Crystal; Space group; Case; Functional; Migration barrier [eV]
cubic Ca3BiN; Pm-3m; migration of the calcium interstitial, ion charge: 2, path: the easiest; ML-r2SCAN on a learned potential's paths; 0.4
cubic Ra2ZnUO6; Fm-3m; oxygen diffusion via vacancies, ion charge: -2, path: the easiest; ML-r2SCAN on a learned potential's paths; 0.7
orthorhombic Ca2HgSb2; Ibam; migration of the mercury interstitial, ion charge: 2, path: the easiest; ML-HSE06 on a learned potential's paths; 0.5
TiGe3O8; I-42m; O migration by the vacancy mechanism, charge: -2, path: the easiest; ML-r2SCAN on a learned potential's paths; 0.9
hexagonal Cs3Bi2V3O12; P6_3; oxygen diffusion via vacancies, ion charge: -2, path: the easiest; ML-HSE06 on a learned potential's paths; 0.6
NaSr2IrO6; P21/c; Na migration by the interstitial mechanism, charge: 1, path: the easiest; ML-r2SCAN on a learned potential's paths; 0.2
cubic Co16S7; I-43m; sulfur diffusion via vacancies, path: the easiest; ML-r2SCAN on a learned potential's paths; 1.6
monoclinic Ca5Ga3; C2/m; calcium diffusion via vacancies, path: the easiest; ML-r2SCAN on a learned potential's paths; 0.4
InGaN2; Pna21; N migration by the vacancy mechanism, charge: -3, path: the easiest; ML-r2SCAN on a learned potential's paths; 1.8
tetragonal HfO2; P4_2/mnm; oxygen diffusion via vacancies, path: the easiest; ML-r2SCAN+U on a learned potential's paths; 1.2
orthorhombic Na12AlCoSi6S18; Pnma; sulfur diffusion via vacancies, ion charge: -2, path: the easiest; ML-r2SCAN+rVV10 on a learned potential's paths; 1.0
orthorhombic Cs2NaCoBr6; Immm; sodium diffusion via vacancies, ion charge: 1, path: the easiest; ML-r2SCAN+U+rVV10 on a learned potential's paths; 0.9
Sr2Ir3O9; I23; O migration by the vacancy mechanism, path: the easiest; ML-r2SCAN on a learned potential's paths; 1.1
tetragonal K2PtBr4; P4/mmm; potassium diffusion via vacancies, ion charge: 1, path: the easiest; ML-HSE06 on a learned potential's paths; 0.5
Ba3Al2Ge4; C2/m; Ge migration by the vacancy mechanism, path: the easiest; ML-r2SCAN on a learned potential's paths; 1.3
tetragonal FeBeS2; I-42d; iron diffusion via vacancies, ion charge: 2, path: the easiest; ML-r2SCAN on a learned potential's paths; 0.9